Machine-learning estimates, not calculations

[ML-estimated r2SCAN+rVV10] P63/mmc Pm(0001) on Fd-3m Si(100) (remark: this method failed a lab check: work of separation): work of separation = 2.82 J/m²
[ML-estimated r2SCAN+rVV10] CuAu(101) on top of M′-fergusonite-structured YTaO4(010) (remark: this method failed a lab check: a work of adhesion's change between two substrates): work of separation = 0.69 J/m²